Machine-learning estimates, not calculations

| Formula | Space group | System | Method | Result |
|---|---|---|---|---|
| HfZrO4 | Pc | complex of cadmium substituting for hafnium and substitutional strontium on the zirconium sublattice, an ordered alloy | estimated HSE06 | binding energy (attraction positive) for Cd_Hf(-2) + Sr_Zr(-2) → Cd_Hf–Sr_Zr(-4) -0.45 eV |
| monoclinic HfO2 | - | complex of the As-on-O substitution and the Sc-on-Hf substitution at nearest-neighbour separation | ML-estimated HSE06 | binding energy (positive if they attract) (As_O(+1) + Sc_Hf(-1) → As_O–Sc_Hf(0)) 0.64 eV |
| Si-I | - | Br on Si's site next to interstitial Cr | ML-HSE06 | complex binding energy for total charge +1 1.11 eV |
| cuprite Cu2O | - | N at a site normally held by O and the S_O substitutional defect on neighbouring sites | ML-predicted HSE06 | charge-neutral pair binding energy 0.2 eV |
| alpha-quartz SiO2 | P3221 | complex of Hf at a Si site and substitutional Li on the Si sublattice | ML-estimated HSE06 | charge-neutral pair binding energy 1.72 eV |
| diamond | - | gallium at a carbon site paired with a F_i interstitial | surrogate HSE06 | binding energy in the neutral charge state 2.63 eV |
| wurtzite ZnO | - | single N interstitial immediately neighbouring Hf on the Zn sublattice | estimated HSE06 | binding energy in the neutral charge state 2.49 eV |
| anatase TiO2 | - | Be_Ti-Cu_i pair | ML-HSE06 | fixed-charge binding energy for Be_Ti(-2) + Cu_i(+2) → Be_Ti–Cu_i(0) 1.34 eV |
| zinc-blende GaAs | - | O_As-Se_As pair | estimated HSE06 | binding energy associated with O_As(+1) + Se_As(+1) → O_As–Se_As(+2) -0.15 eV |
| hexagonal La2O3 | - | nearest-neighbour configuration of an interstitial O atom and B at a site normally held by La | ML-predicted HSE06 | binding energy associated with B_La(0) + O_i(-2) → B_La–O_i(-2) 0.81 eV |
| 4H-SiC | P63mc | Ca substituting for Si and the O interstitial side by side | ML-HSE06 | energy gain upon Ca_Si(-1) + O_i(0) → Ca_Si–O_i(-1) 1.36 eV |
| zinc-blende GaP | - | one S atom in place of a host P atom directly beside one Li atom in an interstitial position | estimated HSE06 | binding energy of the neutral pair -0.09 eV |
| CuAu-I ordered InGaAs2 | P-4m2 | complex of Al at a Ga site and a Br atom occupying an As site, an ordered alloy | ML-HSE06 | binding energy (positive if they attract) (Al_Ga(0) + Br_As(+2) → Al_Ga–Br_As(+2)) 0.02 eV |
| bixbyite In2O3 | - | complex of a C_In substitution and a Fe atom occupying an In site | surrogate HSE06 | binding energy with pair and constituents neutral 0.85 eV |
| 2H-WSe2 | P63/mmc | C_W-Se_W complex | ML-HSE06 | binding energy evaluated at mid-gap 0.23 eV |
| rock-salt MgO | - | Ti substituting for Mg as a nearest neighbour of Zn substituting for Mg | ML-HSE06 | binding energy (Fermi level at the conduction band's bottom) 0.25 eV |
| rutile GeO2 | - | F on O's site next to interstitial Li | ML-HSE06 | complex binding energy, F_O(+1) + Li_i(+1) + 2 e⁻ → F_O–Li_i(0) -0.14 eV |
| Si2N2O | Cmc21 | S on O's site next to a vacancy of Si | surrogate HSE06 | binding energy (positive if they attract) (S_O(+1) + v_Si(+1) → S_O–v_Si(+2)) 6.33 eV |
| wurtzite GaN | - | interstitial H immediately neighbouring an interstitial Na atom | estimated HSE06 | binding energy associated with H_i(-1) + Na_i(+1) → H_i–Na_i(0) 0.92 eV |
| zinc-blende InP | - | B_In-P_In complex | surrogate HSE06 | binding energy (positive if they attract) (Fermi level at the valence band's top) 0.02 eV |
| 2H-MoS2 | P63/mmc | P_S-Sb_Mo complex | ML-HSE06 | binding energy (positive if they attract) (P_S(-1) + Sb_Mo(-1) + h⁺ → P_S–Sb_Mo(-1)) -0.01 eV |
| crystalline InGaZnO4, with Ga and Zn ordered in rows | - | 1NN complex of one Cd atom in place of a host In atom with a vacant In site | ML-predicted HSE06 | binding energy (positive if they attract) (Cd_In(0) + v_In(0) → Cd_In–v_In(0)) 0.83 eV |
| SiGe, ordered as zinc blende (the real alloy is random) | - | nearest-neighbour pair of Pt occupying one Ge site and one Ga atom in place of a host Si atom | ML-estimated HSE06 | binding energy for E_F pinned at the valence band's top 0.64 eV |
| germanium | - | niobium in place of one germanium atom paired with tin at a germanium site | estimated HSE06 | binding energy for E_F pinned at the valence band's top 0.14 eV |